The following values are all machine-learning estimates of the named functional's results, rather than calculations or measurements. Some random noise has been added.

As for the interface between Na(110) and TiO2-ended SrTiO3(001) (cubic perovskite structure) containing H at an areal density of 4.1 nm^-2 (remark: not checked against measurements), the relaxed separation work (lower of the values for leaving the impurity on the film or on the substrate) with estimated r2SCAN comes out at 1.8 J/m².
Within estimated r2SCAN+rVV10, the relaxed adhesion energy (work per area to split the interface, minimized over which surface keeps the impurity) for antifluorite-type Na2O(111) coated with Ir(001), with 5.8e14 C atoms per square centimetre at the boundary (remark: this method failed a lab check: a work of adhesion's change between two substrates) comes to 0.8 J/m2.
The estimated r2SCAN result for the separation energy per unit area (after relaxation, impurity kept on the side that minimizes the energy) of an interface holding 5.5e14 atoms/cm² of F between V(110) and La2SiO5(-101) (X1 oxyorthosilicate structure) (remark: not checked against measurements) is 1.1 J/m2.
If estimated r2SCAN+rVV10 is used for Pt(111)/HfO2(-111) (baddeleyite structure) with F at 3.4 atoms per nm² between film and substrate (remark: this method failed a lab check: a work of adhesion's change between two substrates), the resulting work of separation after relaxation is about 1.5 J/m².
Note that the estimated r2SCAN relaxed separation work (lower of the values for leaving the impurity on the film or on the substrate) for the Au(111)/Si-ended X1 oxyorthosilicate-type La2SiO5(010) junction incorporating a sheet density of 1.4e15 Al atoms per cm² (remark: not checked against measurements) is about 0.60 J/m².
This section concerns the Rh(111)/Ti-ended Ti3SiC2(0001) (312 MAX structure) boundary decorated with 1.4e15 atoms/cm² of F (remark: not checked against measurements), whose relaxed work of separation (impurity left on the energetically preferred surface) in estimated r2SCAN is about 0.2 J/m².
Result for the Rh(001)-on-baddeleyite-type HfO2(-111) interface carrying Cl at an areal density of 9.2 nm^-2 (remark: this method failed a lab check: a work of adhesion's change between two substrates), estimated r2SCAN+rVV10 level, separation energy per unit area (after relaxation, impurity kept on the side that minimizes the energy): 0.3 J/m².
Estimated r2SCAN+rVV10 predicts the work of separation after relaxation for the Ce(111)/MoB(110) (α-MoB structure) interface after the addition of B at a coverage of 1 ML (remark: this method has passed no lab check, and failed one on pairs that react) to be 4.3 J/m2.
The separation energy per unit area (after relaxation, impurity kept on the side that minimizes the energy) for an interface holding an amount of H equivalent to 1/4 ML between NiAl(110) and TaN(11-20) (ε-TaN structure) (remark: not checked against measurements), according to estimated r2SCAN, is 0.6 J/m².
We report the estimated r2SCAN relaxed adhesion energy (work per area to split the interface, minimized over which surface keeps the impurity) for an interface holding 1.1e15 atoms/cm² of S between Sb(0001) and Pd2Si(11-21) (Fe2P structure) (remark: not checked against measurements) as about 0.1 J/m2.
Turning to Sn(100) on fluorite-type CoSi2(110) with Cl at a coverage of 2/3 ML where the two meet (remark: not checked against measurements), the estimated r2SCAN interfacial work of separation (both surfaces relaxed, impurity retained by the one that binds it more strongly) amounts to 0.02 J/m².
The table lists the estimated r2SCAN relaxed film-substrate work of separation for a layer of Rh(111) on a substrate of LiTaO3(10-10) (lithium niobate structure) with 2.1e14 H atoms per square centimetre sandwiched between them (remark: not checked against measurements) as 0.84 J/m2.
